Machine-learning estimates, not calculations

[ML-r2SCAN+rVV10] chromium(110) bonded to Pd-terminated PdCoO2(0001) (remark: this method has passed no lab check, and failed one on pairs that react): interfacial work of separation = 5.64 J m-2
[ML-r2SCAN+rVV10] indium(001) grown on SrZn2As2(10-11) (remark: this method failed a lab check: work of separation): interfacial work of separation = 0.65 J m-2
[ML-r2SCAN+rVV10] R-3c InF3(0001) on Pbcm CaNb2O4(010): interfacial work of separation = 1.93 J m-2
[ML-r2SCAN+rVV10] P-3m1 SrMg2As2(10-11) on P63/mmc SrAgP(10-10): interfacial work of separation = 0.82 J m-2
[ML-r2SCAN+rVV10] HoTl(110) grown on zinc tin antimonide (110) (remark: this method failed a lab check: work of separation): interfacial work of separation = 1.51 J m-2
[ML-r2SCAN+rVV10] Pnma Ru2Si(010) on Im-3m Cs(110): interfacial work of separation = 1.17 J m-2
[ML-r2SCAN+rVV10] copper(111) grown on cubic zinc sulfide (111)A (remark: this method failed a lab check: work of separation): interfacial work of separation = 1.19 J m-2
[ML-r2SCAN+rVV10] Pnma TiB(001) on I-42d MgSiAs2(101) (remark: this method failed a lab check: work of separation): interfacial work of separation = 2.46 J m-2
[ML-r2SCAN+rVV10] P63/mmc Nb2AlC(0001) on C2/m Y2Si2O7(110) (remark: this method failed a lab check: work of separation): interfacial work of separation = 1.68 J m-2
[ML-r2SCAN+rVV10] magnesium(0001) bonded to yttrium fluoride (001) (remark: this method failed a lab check: a work of adhesion's change between two substrates): interfacial work of separation = 0.67 J m-2
[ML-r2SCAN+rVV10] VNi3(001) grown on ScAl3C3(10-10) (remark: this method failed a lab check: work of separation): interfacial work of separation = 2.26 J m-2
[ML-r2SCAN+rVV10] Mo3Ga(110) grown on iron(II,III) oxide (110): interfacial work of separation = 3.38 J m-2
[ML-r2SCAN+rVV10] Pm-3m PdCu3(100) on P-3c1 Mg4Nb2O9(0001) (remark: this method failed a lab check: work of separation): interfacial work of separation = 0.88 J m-2
[ML-r2SCAN+rVV10] Pm-3m SmRh(110) on I4/mmm Pt2Si(101): interfacial work of separation = 2.96 J m-2
[ML-r2SCAN+rVV10] boron subarsenide (10-11) grown on cubic cadmium selenide (110): interfacial work of separation = 1.46 J m-2
[ML-r2SCAN+rVV10] ZrIr3(111) grown on TiRu(111): interfacial work of separation = 4.41 J m-2
[ML-r2SCAN+rVV10] Cu2SnTe3(010) grown on SmRh(100): interfacial work of separation = 2.25 J m-2
[ML-r2SCAN+rVV10] hexagonal molybdenum ditelluride (0001) grown on potassium lanthanum sulfide (10-14): interfacial work of separation = 0.34 J m-2
[ML-r2SCAN+rVV10] ytterbium(111) grown on tantalum digermanide (10-10): interfacial work of separation = 2.45 J m-2
[ML-r2SCAN+rVV10] P4/nmm TaMoN(001) on P63/mmc NiSb(10-10): interfacial work of separation = 1.27 J m-2
[ML-r2SCAN+rVV10] wurtzite copper(I) iodide (11-20) grown on cubic cadmium selenide (110): interfacial work of separation = 0.23 J m-2
[ML-r2SCAN+rVV10] lithium(110) grown on YGe(111): interfacial work of separation = 1.35 J m-2
[ML-r2SCAN+rVV10] zirconium(0001) bonded to Li-terminated lithium aluminate (101) (remark: this method failed a lab check: a work of adhesion's change between two substrates): interfacial work of separation = 1.21 J m-2
[ML-r2SCAN+rVV10] Pm(0001) grown on Ta2Ni(110): interfacial work of separation = 3.6 J m-2